Compound  Space group  System  Functional  Remark  Result
I4/mmm Ca4Sb2O(001) on I41/a SrWO4(001)  -  -  ML-r²SCAN+rVV10 with HSE06 band edges  -  valence offset (film less substrate) 4.82 eV
two-layer HfTiSe4  -  -  ML-r²SCAN+rVV10  this method failed a lab check  work of separation 0.306 J/m²
Y3Si5/BAs(001) interface  -  -  ML-r2SCAN  -  interface energy 0.15 J/m²
rhombohedral CaInAsTe  R3m  Va_Ca  ML-r²SCAN+rVV10 with HSE06 band edges  further charges may be stable  transition level above valence band (0/-1) 0.19 eV
Cmcm Y3Ge4(001) on Pnnm FeAs2(010)  -  -  ML-r²SCAN+rVV10 with HSE06 band edges  this method failed a lab check  electron barrier 0.40 eV
NaTa0.75Sb0.25O3/NaSbO3 heterojunction, strained to GdGaO3 (001)  -  -  an ML model of a dielectric-dependent hybrid with spin–orbit coupling  this method failed a lab check  electron barrier from the first layer into the second -1.64 eV
film of Zr0.9P0.1O2.05 on 4H-SiC  -  -  ML-r²SCAN with hybrid band edges  a learned potential made the glass; this method failed a lab check  electron barrier 0.58 eV
a-Ge39As19Sb6Te36  -  -  ML-r²SCAN+rVV10  a learned potential made the glass  Young's modulus 31.4 GPa
MgSSe (18.75% Se)/Si0.28125Ge0.65625Sn0.0625 heterojunction, strained to InP (001)  -  -  ML-HSE06 with spin–orbit coupling  this method failed a lab check  hole barrier from the first layer into the second -2.27 eV
hexagonal Ti3FeSeS4  P6_3/mmc  -  ML-r2SCAN  -  resistivity at 300 K 120 μΩ cm
tetragonal InScP2  P-4m2  (001) facet  ML-r²SCAN+rVV10  -  surface energy 1.02 J/m2
PrCd(100)/SrHfO3(010) interface  -  -  ML-r²SCAN+rVV10 with HSE06 band edges  this method failed a lab check; 4f levels left out  electron barrier 0.87 eV
CaCr(PO4)2  Pna21  -  ML-r²SCAN+U  -  bulk modulus 72 GPa
Al0.3125Ga0.6875As0.5625P0.4375/AlGaAs (6.25% Al) heterojunction, strained to Si (001)  -  -  ML-HSE06 with spin–orbit coupling  this method failed a lab check  hole barrier from the first layer into the second -0.39 eV
rhombohedral Pt56Au12Si9  R-3  -  ML-r2SCAN  -  predicted band gap 0.00 eV
trigonal PaMo6P3N2  P-3m1  -  ML-rev-vdW-DF2  -  formation energy -0.74 eV/atom
trigonal FeZrSbO6  P312  -  ML-HSE06  -  electronic permittivity 4.58
amorphous Ta59Al31Hf10 oxide  -  -  ML-r²SCAN+rVV10  a learned potential made the glass  formation energy -3.13 eV/atom
tetragonal BaMoO4  I4_1/a  Nb_Mo  ML-r²SCAN with HSE06 band edges  further charges may be stable  transition level above valence band (0/-1) 1.73 eV
a-Ge10S90  -  -  ML-r²SCAN+rVV10  a learned potential made the glass  density 2.22 g/cm³
orthorhombic Rb2PtP2  Cmcm  -  ML-r²SCAN+rVV10  -  electron effective mass 0.95 m_e
a-Zn0.66Ba0.34O0.353N0.431  -  -  ML-r²SCAN+rVV10  a learned potential made the glass  density 5.49 g/cm³
monoclinic AgZn2TeO6  C2/c  Va_Zn^{0}, Zn-rich  ML-r2SCAN  -  formation energy 5.32 eV
cubic HoMg2Ga3O8  Fd-3m  (100) facet  ML-r2SCAN  4f levels left out  ionization potential 5.87 eV